Surrogate-model predictions

Heusler Co2MnSn(111)/bcc Ra(100) by estimated r2SCAN+rVV10 => W_sep 1.9 J m-2
Fm-3m Au(111) on P43212 ZnP2(001) by estimated r2SCAN+rVV10 (remark: this method failed a lab check: work of separation) => W_sep 1.2 J m-2
Pm-3m SrMnO3(100) on P-43m Cu3TaSe4(100) by estimated r2SCAN+rVV10 => W_sep 1.1 J m-2
cubic MgPd(110)/hexagonal La(0001) by estimated r2SCAN+rVV10 => W_sep 2.1 J m-2
trigonal Co2AlSi2(01-11)/tetragonal WO3(001) by estimated r2SCAN+rVV10 (remark: this method failed a lab check: work of separation) => W_sep 1.2 J m-2
A15 Nb3Au(100)/B2 TbMg(110) by estimated r2SCAN+rVV10 => W_sep 2.8 J m-2
hexagonal WC(11-20)/tetragonal ZrO2(001) by estimated r2SCAN+rVV10 (remark: this method failed a lab check: work of separation) => W_sep 2.2 J m-2
cubic V3Si(110)/mullite-type Bi2Al4O9(100) by estimated r2SCAN+rVV10 (remark: this method failed a lab check: work of separation) => W_sep 2.3 J m-2
Fd-3m LaMg2(111) on Fm-3m Mg2Si(110) by estimated r2SCAN+rVV10 (remark: this method failed a lab check: work of separation) => W_sep 1.6 J m-2
tetragonal ZnF2(100)/antiperovskite Na3OCl(100) by estimated r2SCAN+rVV10 => W_sep 1.4 J m-2
Pnma Cr3C2(001) on I-42d MgSiAs2(110) by estimated r2SCAN+rVV10 (remark: this method failed a lab check: work of separation) => W_sep 2.7 J m-2
trigonal SiTe2(0001)/hcp Os(0001) by estimated r2SCAN+rVV10 => W_sep 2.1 J m-2